Neural-network predictions for real and hypothetical materials:

Formula; Space group; Case; Theory; Remark; Result
Ti2Ta; I4/mmm; -; ML-DFT (LDA); -; bulk modulus 142 GPa
Li2ZrF6(10-10) [P-31m] on a Ba3As2O8(01-12) [R-3m] substrate; -; -; ML-r2SCAN+rVV10 with HSE06 band edges; -; valence offset (film less substrate) -3.26 eV
Ru; P63/mmc; dilute Mn solute; ML-DFT-r2SCAN; -; heat of solution from its element 0.14 eV
calcium silver scandium sulfide CaAgScS3; P2_1/m; Na at the Ca position (Na_Ca); ML-DFT-HSE06; further charges may be stable; transition level above valence band (0/-1) 0.03 eV
osmium ditelluride; Pnnm; N at the Te position (N_Te); ML-DD-RSH-CAM; further charges may be stable; transition level above valence band (0/-1) 0.65 eV
amorphous silicon aluminum lanthanum oxynitride (Al/(Si+Al+La) = 0.33, La/(Si+Al+La) = 0.29, N/(N+O) = 0.33); -; -; ML-DFT-HSE06; a learned potential made the glass; predicted gap with tail states 4.10 eV
Cu1 Pb1 S1 Sc1 Te2; Cmcm; -; ML-r2SCAN+rVV10; -; shear modulus 30.2 GPa
ordered Y2Te0.5S2.5; C2/m; -; ML-DFT-r2SCAN; -; shear modulus 24.0 GPa
amorphous As0.19Te0.41Se0.4; -; -; an ML model of a learned potential; -; density 4.97 g/cm³
amorphous silicon boron calcium oxynitride (B/(Si+B+Ca) = 0.22, Ca/(Si+B+Ca) = 0.06, N/(N+O) = 0.36); -; -; ML-r2SCAN with HSE06's shift; "a learned potential made the glass; this method failed a lab check"; predicted Tauc gap 5.35 eV
strontium indium osmium oxide Sr2InOsO6; Imm2; -; ML-DFT-r2SCAN; -; energy of formation -2.21 eV/atom
calcium copper selenite; C2/c; -; ML-r2SCAN and HSE06; -; static permittivity 7.5
K2PtCl4(111) [P4/mmm] on an InS(010) [Pnnm] substrate; -; -; ML-r2SCAN+rVV10 with HSE06 band edges; -; valence offset (film less substrate) -0.65 eV
monolayer TiS3 on Au(100); -; -; ML-r2SCAN+rVV10 with HSE06 band edges; this method failed a lab check; electron barrier 0.25 eV
In0.375Al0.375Ga0.25P/In0.0625Ga0.9375As0.875P0.125 on GaAs(001); -; -; ML-HSE06 with spin–orbit coupling; this method failed a lab check; electron barrier from the first layer into the second -0.17 eV
O5 Se1 Sn1(100) surface; Pnna; -; ML-DFT-r2SCAN; -; ionization energy 8.45 eV
amorphous aluminum germanium oxynitride (Ge/(Al+Ge) = 0.33, N/(N+O) = 0.17); -; -; ML-DFT-r2SCAN; a learned potential made the glass; formation energy -2.44 eV/atom
zirconium magnesium silicide Zr2Mg6Si3; P-62m; -; ML-DFT-r2SCAN; -; plasma frequency 2.30 eV
titanium germanide TiGe; F-43m; interstitial Ti (Ti_i) diffusion, ion charge: 3, path: the easiest; ML-r2SCAN on a learned potential's paths; -; migration barrier 0.63 eV
AgCl(100) [Fm-3m]/Se(10-10) [P3_121]; -; -; ML-r2SCAN+rVV10; this method failed a lab check; work of separation 0.41 J/m²
YGa/CdSe(000-1) interface; -; -; ML-DFT-r2SCAN; -; interface energy -1.59 J/m²
Cu8SiIrPd4Pt7; C2/m; -; ML-DFT-r2SCAN; -; predicted band gap 0.00 eV
BePd/InAlAs2(001) interface; -; -; ML-DFT-r2SCAN; -; interface energy 0.82 J/m²
La2Ni3/Si(100) interface, with segregated S; -; -; ML-DFT-r2SCAN; -; interface energy -1.49 J/m²
VF3·2H2O; P2_1/c; -; ML-r2SCAN+U+rVV10 and HSE06; -; static permittivity 5.21
amorphous Si24Se53S23; -; -; ML-r2SCAN+rVV10; a learned potential made the glass; Young's modulus 11.1 GPa
InRhTeO6; P-31c; (0001) surface, from the bulk band edges; ML-DFT-HSE06; -; ionization energy 7.43 eV
largely disordered LuY on amorphous HfO2 with 2 O/nm² between them; -; -; ML-DFT-r2SCAN; "a learned potential made the glass; this method failed a lab check"; effective work function 3.37 eV
PTO; I4/m; Bi at the Pb position (Bi_Pb); ML-r2SCAN with HSE06 band edges; further charges may be stable; transition level above valence band (+1/0) 3.26 eV
Bi4B2S9; P-3c1; Bi on B's site, in the growth that favours it most; ML-r2SCAN+rVV10 with HSE06 band edges; further charges may be stable; formation energy with Fermi level in mid gap 0.77 eV
Cr1 H1 Li1 O7 P2; P-1; O vacancy migration, ion charge: -2, path: the easiest; ML-HSE06 on a learned potential's paths; -; migration barrier 0.92 eV
amorphous As0.17Te0.58Se0.25; -; -; ML-r2SCAN+rVV10; a learned potential made the glass; density 5.29 g/cm³